Estimates, from a fitted model

Table. ML-estimated dielectric constant.
Ba2NbNO3 37.9
KSbS2O7 11.8
Sr2Si2NiO7 8.4
Y2SiI6O20 10.8
Sr5Ta2Sb2O15 (P-3m1) 23.2
Sr2Al2O5 10.7
Sn(MoO4)2 8.5
Bi0.97Sb1.03O3 22.9